# Predictions of a model fitted to DFT for possibly hypothetical materials

Task: estimate the ML-DFT-r2SCAN result for Si(111) with a CuZn overlayer.
Answer: γ$_{int}$ 0.86 J/m^2

Q: What does ML-DFT-r2SCAN give for Ge7Zr8WO32 (space group I-42m)?
A: The heat of formation is -2.74 eV per atom.